ML-r2SCAN predicts that a-Si0.51Y0.33B0.16O0.736N0.679 (remark: a learned potential made the glass) has a static dielectric constant of 11.